Predictions of a model fitted to DFT:

With ML-r²SCAN, we obtain for the a-SiO2/a-HfO2 heterostructure with a ternary oxide interlayer of 50 cation% Mg and 50 cation% Li (remark: a learned potential made the glass; this method failed a lab check; the HfO2 is largely crystalline) a ΔVth of -0.648 V.

With ML-r²SCAN, we obtain for amorphous SiO2/HfO2 with a dipole layer of Be oxide (3.6×10¹⁴ cations/cm²) (remark: a learned potential made the glass; this method failed a lab check; the HfO2 is largely crystalline) a ΔVth of 0.054 V.

With ML-r²SCAN, we obtain for amorphous SiO2/HfO2 with an oxide layer of 75% V and 25% Ti (remark: a learned potential made the glass; this method failed a lab check; the HfO2 is largely crystalline) a ΔVth of -0.220 V.

Calculations on the a-SiO2/a-HfO2 heterostructure with a ternary oxide interlayer of 50 cation% C and 50 cation% Y with ML-r²SCAN (remark: a learned potential made the glass; this method failed a lab check; the HfO2 is largely crystalline) yield a ΔVth of -0.421 V.

With ML-r²SCAN, we obtain for the a-SiO2/a-HfO2 heterostructure with a ternary oxide interlayer of 50 cation% Ti and 50 cation% Y (remark: a learned potential made the glass; this method failed a lab check; the HfO2 is largely crystalline) a ΔVth of -0.182 V.

With ML-r²SCAN, we obtain for the a-SiO2/a-HfO2 heterostructure with a ternary oxide interlayer of 75 cation% Zr and 25 cation% Ti (remark: a learned potential made the glass; this method failed a lab check; the HfO2 is largely crystalline) a ΔVth of -0.063 V.

With ML-r²SCAN, we obtain for amorphous SiO2/HfO2 with an oxide layer of 75% Tb and 25% Ga (remark: a learned potential made the glass; this method failed a lab check; the HfO2 is largely crystalline) a ΔVth of -0.321 V.

With ML-r²SCAN, we obtain for the a-SiO2/a-HfO2 heterostructure with a ternary oxide interlayer of 50 cation% Dy and 50 cation% Ge (remark: a learned potential made the glass; this method failed a lab check; the HfO2 is largely crystalline) a ΔVth of -0.199 V.

With ML-r²SCAN, we obtain for the a-SiO2/a-HfO2 heterostructure with a ternary oxide interlayer of 50 cation% Al and 50 cation% Hg (remark: a learned potential made the glass; this method failed a lab check; the HfO2 is largely crystalline) a ΔVth of -0.457 V.

Calculations on amorphous SiO2/HfO2 with an oxide layer of 75% Mo and 25% Ce with ML-r²SCAN (remark: a learned potential made the glass; this method failed a lab check; the HfO2 is largely crystalline) yield a ΔVth of -0.395 V.

Calculations on amorphous SiO2/HfO2 with an oxide layer of 50% Mg and 50% Po with ML-r²SCAN (remark: a learned potential made the glass; this method failed a lab check; the HfO2 is largely crystalline) yield a ΔVth of -0.691 V.

Calculations on the a-SiO2/a-HfO2 heterostructure with a ternary oxide interlayer of 75 cation% Ag and 25 cation% Ta with ML-r²SCAN (remark: a learned potential made the glass; this method failed a lab check; the HfO2 is largely crystalline) yield a ΔVth of -0.857 V.

With ML-r²SCAN, we obtain for amorphous SiO2/HfO2 with an oxide layer of 75% B and 25% V (remark: a learned potential made the glass; this method failed a lab check; the HfO2 is largely crystalline) a ΔVth of -0.163 V.

Calculations on the a-SiO2/a-HfO2 heterostructure with a ternary oxide interlayer of 50 cation% Lu and 50 cation% Ti with ML-r²SCAN (remark: a learned potential made the glass; this method failed a lab check; the HfO2 is largely crystalline) yield a ΔVth of -0.091 V.

With ML-r²SCAN, we obtain for amorphous SiO2/HfO2 with an oxide layer of 50% Dy and 50% Te (remark: a learned potential made the glass; this method failed a lab check; the HfO2 is largely crystalline) a ΔVth of -0.483 V.

With ML-r²SCAN, we obtain for the a-SiO2/a-HfO2 heterostructure with a ternary oxide interlayer of 75 cation% Ta and 25 cation% Mo (remark: a learned potential made the glass; this method failed a lab check; the HfO2 is largely crystalline) a ΔVth of -0.286 V.